Machine-learning estimates, not calculations

## C15 ScNi2(111)/hexagonal Co(10-11) interface
estimated r2SCAN+rVV10 results
work of separation (WoS): 4.06 J/m²

## cubic Laves phase PrPt2(100)/cubic PbSe(100) interface
estimated r2SCAN+rVV10 results
remark: this method failed a lab check: work of separation
work of separation (WoS): 1.59 J/m²